* amorphous Si59Al36Ta5 oxide: ML-HSE (remark: a learned potential made the glass) estimated band gap Eg including band-tail states 5.5 eV
* Ag₁₁Ba₂Ca₇V₁₄ (space group #64): ML-r²SCAN K0 48 GPa